Output of a DFT surrogate for real and hypothetical materials (not first-principles results)

According to ML-r²SCAN, BaRePdRuRh6W (P-1) has a formation energy of -0.15 eV/atom. At the ML-r²SCAN+rVV10 with HSE06 band edges level, an Au (001) coating on Sb2O3 (100) (valentinite type) shows an electron barrier of 1.47 eV. According to ML-r²SCAN, a (0001) slab of MgMnW3N5 (P6_3mc) has a surface energy of 2.25 J/m2. According to an ML model of the study of adsorption in HSE06+D4 (starting from r²SCAN+rVV10's structures), the (10-10) surface of CeReH9 (P63/mmc) has an adsorption energy of S by HSE06+D4 of -0.99 eV. According to ML-r²SCAN+rVV10, an Au (001) coating on O-terminated PdCoO2 (0001) (delafossite type) (remark: this method failed a lab check) has a work of separation of 2.02 J/m². According to ML-r²SCAN+U+rVV10, a (11-20) slab of LiSiBO4 (R3) has a surface energy of 1.35 J/m2. At the ML-r²SCAN+rVV10 with HSE06 band edges level, Pm-3m BaZrO3(110) on P3221 SiO2(01-11) shows a valence offset (film less substrate) of 1.44 eV. At the ML-r²SCAN level, amorphous Si82Sc12C6 oxide (remark: a learned potential made the glass) shows a static dielectric constant of 4.62. According to ML-r²SCAN, a (0 0 1) slab of BiCu8Mg4Ge4Te15 (Cm) has a surface energy of 0.31 J/m2. According to ML-HSE, Mn4V2W2Se6O35 (R-3) has a predicted band gap of 2.17 eV. According to ML-r²SCAN, a (0 1 0) slab of Bi2GeSe5 (Imm2) has an ionization potential of 5.78 eV. According to ML-r²SCAN, quasi-harmonic to first order, Mg2PtIn8 (P4/mmm) has a mean linear thermal expansion at 300 K by r2SCAN of 20.6 10⁻⁶/K.